Learned estimates of DFT results for materials that may not exist

At the ML-r²SCAN+rVV10 level, Zn<sub>3</sub>RaSe<sub>2</sub>S<sub>4</sub> in P2<sub>1</sub> shows an average electron effective mass of 0.52 mₑ.
According to ML-r²SCAN+rVV10 with HSE06 band edges, the tetragonal Nb<sub>5</sub>Si<sub>3</sub>(110)/orthorhombic FeAs<sub>2</sub>(101) interface (remark: this method failed a lab check) has an n-type barrier height of 0.70 eV.
According to ML-r2SCAN, TiInLiS<sub>3</sub>(011) in Cmcm has an E<sub>vac</sub> − E<sub>F</sub> of 4.90 eV.
At the ML-r²SCAN+rVV10 with HSE06 band edges level, GaPO<sub>4</sub>(01−12) (berlinite structure) covered by Ir(001) shows an n-type barrier height of 2.81 eV.
According to ML-r²SCAN+rVV10 with HSE06 band edges, Cd on Zn's site in CdZnS2 in I-42d (in the growth that favours it most) (remark: further charges may be stable) has a ΔH<sub>f</sub> (E<sub>F</sub> = E<sub>VBM</sub> + E<sub>g</sub>/2) of 0.07 eV.
At the ML-r²SCAN with HSE06 band edges level, the interface between CaGe and Ge(001) (remark: this method failed a lab check) shows an n-type barrier height of 0.49 eV.
According to ML-r2SCAN, the (111) surface of SnPb3 in Pm-3m has an E<sub>vac</sub> − E<sub>F</sub> of 3.87 eV.
According to ML-G0W0 with spin-orbit coupling, HgMg2Se3 in Imm2 has an estimated bandgap energy of 2.44 eV.